Estimated by a model fitted to DFT

Q: What does surrogate r2SCAN give for Ca migration by the vacancy mechanism in ZrO2 [P42/nmc] (tetragonal, on Zr's site, paired with a vacancy of Zr, charge -6)?
A: The migration enthalpy is 2.96 eV.

Task: estimate the ML-estimated HSE06 result for the F_O-Li_Hf pair in baddeleyite-type HfO2 (remark: shallow levels aren't counted).
Answer: transition level above valence band (+1/0) 0.82 eV

Q: What does ML-HSE06 give for the first-neighbour pair formed by Ga occupying one Al site and Sr occupying one Al site in θ-Al2O3 [C2/m]?
A: The equilibrium binding energy at mid-gap is 0 eV.

Q: What does ML-HSE06 give for one La atom in place of a host Be atom in the first coordination shell of the Ti_Be substitutional defect in wurtzite BeO (remark: shallow levels aren't counted)?
A: The transition level above valence band (+2/+1) is 4.7 eV.

Task: estimate the estimated r2SCAN result for F on interstitial sites [-1] in Sc2O3 (bixbyite).
Answer: long-range migration barrier 1.44 eV

Q: What does ML-estimated HSE06 give for the first-neighbour pair formed by a single W atom replacing Hf and I occupying one O site in HfZrO4 [Pc] (an ordered alloy) (remark: shallow levels aren't counted)?
A: The ε(0/-2) above the valence band maximum is 4.58 eV.

Task: estimate the ML-estimated HSE06 result for the P_O-Y_Si complex in zircon-type HfSiO4.
Answer: binding energy (positive if they attract) (P_O(+5) + Y_Si(-1) → P_O–Y_Si(+4)) 4.04 eV

Task: estimate the ML-predicted HSE06 result for a nearest-neighbor pair of interstitial copper and substitutional selenium on the carbon sublattice in 4H-SiC (remark: shallow levels aren't counted).
Answer: location of ε(+1/0) above the valence band edge 2.86 eV

Q: What does estimated HSE06 give for the Ca_Al-Sr_Al pair in wurtzite AlN (remark: shallow levels aren't counted)?
A: The transition level below conduction band (+2/+1) is 5.32 eV.

Q: What does ML-predicted HSE06 give for interstitial C next to interstitial Li in wurtzite GaN [P63mc]?
A: The binding energy associated with C_i(-1) + Li_i(+1) → C_i–Li_i(0) is 1.26 eV.

Task: estimate the ML-estimated HSE06 result for an empty N lattice site adjacent to an extra Mn atom between lattice sites in h-BN [P63/mmc].
Answer: binding energy (positive if they attract) (v_N(+1) + Mn_i(+1) → v_N–Mn_i(+2)) 1.21 eV

Q: What does ML-estimated HSE06 give for the 1NN complex of S at a site normally held by Mo with an extra Li atom between lattice sites in 2H-MoS2 [P63/mmc] (remark: shallow levels aren't counted)?
A: The transition level above valence band (0/-1) is 0.78 eV.